Neural-network predictions

Crystal & Space group & Theory & Predicted band gap [eV] \\
\hline
Sr12In4Si8Sb3As & Cm & ML-HSE06 & 0.73 \\
Ba$_6$PuO$_8$ & Fm-3m, no. 225 & ML-HSE06 & 2.91 \\
Mg$_2$TlAsN$_4$ & I-42m, no. 121 & ML-HSE06 & 1.84 \\
In5GaAg2Hg2Se8S4 & I-4 & ML-HSE06 & 1.24 \\